Estimated by a model fitted to DFT

Compound; Symmetry; System; Functional; Result
rutile tin dioxide; -; pair made of As incorporated on the Sn sublattice and Cu in an interstitial position; estimated HSE06; complex binding energy (> 0 is attractive) for neutral defects 1.43 eV
molybdenite (molybdenum disulphide); P63/mmc, no. 194; pair made of W incorporated on the Mo sublattice and W incorporated on the Mo sublattice; ML-estimated HSE06; complex binding energy (> 0 is attractive) for neutral defects -0.17 eV
h-BN; P63/mmc; Na on B's site next to interstitial Co; estimated HSE06; complex binding energy (> 0 is attractive) for Na_{B}⁰ + Co_{i}⁺ ⇌ (Na_{B}–Co_{i})⁺ 3.37 eV
monoclinic zirconium dioxide; P21/c, no. 14; pair made of Ga incorporated on the O sublattice and F in an interstitial position; ML-estimated HSE06; complex binding energy (> 0 is attractive) for Ga_{O}⁰ + F_{i}⁻ ⇌ (Ga_{O}–F_{i})⁻ 1.11 eV
diamond-cubic germanium; -; pair made of a N substitutional and Mn in an interstitial position; ML-HSE06; complex binding energy (> 0 is attractive) for N_{Ge}⁰ + Mn_{i}⁺ ⇌ (N_{Ge}–Mn_{i})⁺ 1.73 eV
C; Fd-3m; Te on C's site next to Te on C's site; surrogate HSE06; complex binding energy (> 0 is attractive) for Te_{C}⁰ + Te_{C}⁰ ⇌ (Te_{C}–Te_{C})⁰ 0.91 eV
HfO2; Pca21; Y on Hf's site next to a vacancy of Hf; ML-estimated HSE06; complex binding energy (> 0 is attractive) for Y_{Hf}⁻ + V_{Hf}²⁻ ⇌ (Y_{Hf}–V_{Hf})³⁻ -0.05 eV
wurtzite GaN; P63mc; C on N's site next to Sb on Ga's site; ML-HSE06; complex binding energy (> 0 is attractive) for E_F at the VBM 0.44 eV
α-aluminum oxide; -; pair made of C incorporated on the Al sublattice and an Al self-interstitial; estimated HSE06; complex binding energy (> 0 is attractive) for neutral defects 9.74 eV
4H-SiC; P63mc; Bi on Si's site next to interstitial C; surrogate HSE06; complex binding energy (> 0 is attractive) for Bi_{Si}⁻ + C_{i}⁰ ⇌ (Bi_{Si}–C_{i})⁻ 1.3 eV
ordered Hf0.5Zr0.5O2; Pc, no. 7; pair made of Sc incorporated on the Hf sublattice and an O self-interstitial, ordered alloy phase; estimated HSE06; complex binding energy (> 0 is attractive) for Sc_{Hf}⁻ + O_{i}⁰ ⇌ (Sc_{Hf}–O_{i})⁻ 0.26 eV
wurtzite aluminum nitride; -; pair made of Sn incorporated on the Al sublattice and Cl in an interstitial position; ML-estimated HSE06; complex binding energy (> 0 is attractive) for Sn_{Al}⁺ + Cl_{i}⁺ ⇌ (Sn_{Al}–Cl_{i})²⁺ -0.6 eV
bixbyite indium(III) oxide; Ia-3, no. 206; pair made of Fe incorporated on the In sublattice and Ge incorporated on the In sublattice; estimated HSE06; complex binding energy (> 0 is attractive) for neutral defects 0.52 eV
romarchite (tin monoxide); -; pair made of Fe incorporated on the Sn sublattice and W incorporated on the Sn sublattice; ML-HSE06; complex binding energy (> 0 is attractive) for neutral defects 0.2 eV
diamond cubic Si; Fd-3m; vacancy of Si next to interstitial K; ML-HSE06; complex binding energy (> 0 is attractive) for neutral defects 1.65 eV
ceria (cerium dioxide); -; pair made of Sc incorporated on the Ce sublattice and F in an interstitial position; estimated HSE06; complex binding energy (> 0 is attractive) for Sc_{Ce}⁰ + F_{i}⁰ ⇌ (Sc_{Ce}–F_{i})⁰ 1.14 eV